Estimates, from a fitted model

ML-estimated atomic volume [Å³]:
Nb2CO 11.47
BaCe2V3S9 20.6
CuPt3 (Pm-3m) 14.21
YCo2B 13.20
Sr(HO)2 11.96
Ce2Pd7In4 19.24
CsY2Ti2S2O5 17.20
CsB4.5Bi0.5O8 (Pbca) 13.25
HgAs 24.3
MgAg2SiS4 21.3
CsRb2Cl3 36.4
ZrAu5 17.52
SrPr2CoS5 22.2
V6HgS8 16.86
LaIrO3 12.59
Rb2ScBrC4O10 15.50
ZnSrAl4O8 (F-43m) 12.88
LiH2SeNO3 11.43
IrSn3 21.8
OsC4IO4 19.70
K2HgSiS4 25.4
Er2Cu2Se5 22.3
LaPdSi2 19.33
SrCuSbCl 24.3
BaNd2Pd3O10 13.04
Mg2Ni2P2H12O15 8.35
K4Be3As3ClO12 (P-43n) 15.58
K3Nb3Ti2O13 14.00
Mg3VBO7 10.54
Co2SbTe2 20.2
BaAl2SiO3N2 12.98
CsMgH10Ru2C4S22 19.70